ML-r²SCAN predicts that Zr2Sn3O10 in Cmm2 has an electronic permittivity of 4.29. ML-HSE06 predicts that ZnAl3O10 in P1 has an electronic permittivity of 2.76. ML-r²SCAN gives Y2O2(TeO3) in P21/c an electronic permittivity of 3.98. ML-HSE06 gives Ba3SrMg2Pb4O14 in Cm an electronic permittivity of 4.59. ML-HSE06 predicts that Cu3In2CrO6 in P63/mcm has an electronic permittivity of 4.73. ML-HSE06 predicts that Mg2Hg2Se3S in R3c has an electronic permittivity of 6.17. ML-HSE06, on the structure from r2SCAN+U predicts that CrTiO3 in P1 has an electronic permittivity of 5.82. ML-r²SCAN predicts that LiCu3HfSe4 in P-43m has an electronic permittivity by r2SCAN of 6.10. ML-r²SCAN predicts that NaCaPaS4 in Imma has an electronic permittivity by r2SCAN of 4.69. ML-HSE06 predicts that K2MgTiGa9Se16 in I-4 has an electronic permittivity of 5.47. ML-r2SCAN and r2SCAN+rVV10 predicts that YBiCo2Se5 in R-3m has an electronic permittivity of 12.7. ML-HSE06 predicts that NaAl(CO3)2 in C2/c has an electronic permittivity of 2.49.